# Machine-learning estimates for known or invented materials (not first-principles results)

* monoclinic InMgPt (#5): ML-r2SCANh predicted band-gap energy 0.0 eV
* triclinic C$_{7}$H$_{20}$ClO$_{2}$PSi$_{2}$ (#2): ML-r2SCAN+rVV10 incompressibility 9 GPa
* trigonal Ag$_{2}$BaP$_{2}$Sr (#164), (10$\bar{1}$1) surface plane, from the bulk band edges: ML-r2SCAN+rVV10 valence band maximum below the vacuum level 2.4 eV
* orthorhombic O$_{5}$PTe (#62): ML-r2SCAN ρ(300 K) 39 uOhm cm
* Mg3Bi2 (R-3), Mg migration by the vacancy mechanism, charge: 3, path: the easiest: ML-r2SCAN+rVV10 on a learned potential's paths migration energy ΔE$_{m}$ 0.6 eV
* orthorhombic Al$_{5}$MgSc$_{2}$ (#38): ML-r2SCAN modulus of rigidity (G) 59 GPa
* monoclinic Cs$_{3}$NdO$_{3}$ (#12): ML-HSE06 (remark: 4f levels left out) predicted band-gap energy 3.4 eV
* interface between ScNiSi and BeTe(110): ML-r2SCAN interfacial energy 0.3 J m⁻²
* amorphous Hf64Sc25Sb11 oxynitride with 50% N: ML-r2SCAN+rVV10 (remark: a learned potential made the glass) dens. 8.2 g/cm^3
* tetragonal Li$_{5}$Ni$_{10}$Te$_{3}$Zn$_{3}$ (#123): ML-r2SCAN predicted band-gap energy 0.0 eV
* P63/mmc BaAgP(0001) on P43212 SiO2(100): ML-r2SCAN+rVV10 with HSE06 band edges valence band offset E$_{v}$(film) − E$_{v}$(substrate) 4.9 eV
* hexagonal Hf (#194), dilute Pb solute: ML-r2SCAN enthalpy of dissolution of the solute from its elemental form -0.3 eV
* tetragonal Ca$_{3}$EuMn$_{2}$O$_{8}$ (#99): ML-r2SCAN+U (remark: without LO-TO splitting) top zone-centre optical mode 663 cm⁻¹
* β-(Al$_{x}$In$_{1-x}$)$_{2}$O$_{3}$ (x = 0.75)/β-Ga$_{2}$O$_{3}$ heterojunction grown on β-Al$_{0.5}$Ga$_{1.5}$O$_{3}$(001): an ML model of a dielectric-dependent hybrid + spin-orbit coupling (remark: this method failed a lab check) conduction band offset E$_{c}$(second layer) − E$_{c}$(first layer) -0.8 eV
* AuZr–amorphous HfO$_{2}$ interface, with 4.5 O/nm² at the interface: ML-r2SCAN (remark: a learned potential made the glass; this method failed a lab check) EWF 3.8 eV
* monoclinic Co$_{4}$Cu$_{3}$S$_{8}$ (#8), Cu and Co on each other's sites, charge: 0: ML-r2SCAN site-exchange energy for two neighboring atoms 0.3 eV
* amorphous Si$_{0.65}$Al$_{0.25}$B$_{0.1}$O$_{x}$N$_{y}$ (N/(N+O) = 0.79): ML-r2SCAN+rVV10 (remark: a learned potential made the glass) modulus of elasticity 215 GPa
* hexagonal Ru (#194), dilute Cr solute: ML-r2SCAN enthalpy of dissolution of the solute from its elemental form 0.2 eV
* hexagonal MoSb (#194): ML-PBEsol ρ(300 K) 32 uOhm cm
* CuPd(110) on LaInO3(010) (orthorhombic perovskite structure): ML-r2SCAN+rVV10 with HSE06 band edges E$_{c}$ − E$_{F}$ at the interface 2.4 eV
* orthorhombic La$_{2}$O$_{3}$ (#43), S atom occupying a La lattice site (S$_{La}$): ML-r2SCAN with HSE06 band edges (remark: further charges may be stable) (+/0) level relative to the valence band maximum 2.0 eV
* rhombohedral BiBrSbSe (#166), (0001) surface plane, from the bulk band edges: ML-r2SCAN+rVV10 valence band maximum below the vacuum level 5.4 eV
* monoclinic Ba$_{2}$S$_{4}$Si (#14): ML-r2SCAN average electron effective mass 1.2 mₑ
* trigonal As$_{2}$BeCo$_{2}$O$_{8}$ (#147), neutral O vacancy (V$_{O}$), oxygen chemical potential at its upper limit: ML-r2SCAN+U E$_{form}$ 2.6 eV
* film of CrB(010) on Pr$_{2}$O$_{2}$Te(103): ML-r2SCAN+rVV10 with HSE06 band edges (remark: this method failed a lab check; 4f levels left out) E$_{c}$ − E$_{F}$ at the interface 0.8 eV
* film of LuIr$_{2}$(111) on cubic NbN(100): ML-r2SCAN+rVV10 (remark: this method failed a lab check) interface separation energy 3.1 J m⁻²
* tetragonal Cu$_{3}$S$_{4}$Si (#121): ML-r2SCAN ρ(300 K) 47 uOhm cm
* BaRhGe (P21/c), (10-1) surface: ML-RPBE COOH adsorption energy (RPBE) -1.4 eV
* monoclinic Be$_{2}$Se$_{3}$Zn (#9), Li atom occupying a Zn lattice site (Li$_{Zn}$): ML-r2SCAN with HSE06 band edges (remark: further charges may be stable) (0/-) level relative to the valence band maximum 0.2 eV
* Ge3O4 (P42/mbc), (110) surface: ML-r2SCAN surface energy per unit area 0.3 J m⁻²
* In$_{x}$Ga$_{1-x}$As (x = 0.3125)/Al$_{0.4375}$Ga$_{0.5625}$As$_{0.5}$Sb$_{0.5}$ heterojunction grown on In$_{0.375}$Al$_{0.625}$As(001): ML-HSE06 + spin-orbit coupling (remark: this method failed a lab check) valence band offset E$_{v}$(first layer) − E$_{v}$(second layer) -0.2 eV
* monolayer SnSe on Cu(110): ML-r2SCAN+rVV10 with HSE06 band edges (remark: this method failed a lab check) E$_{c}$ − E$_{F}$ at the interface 0.6 eV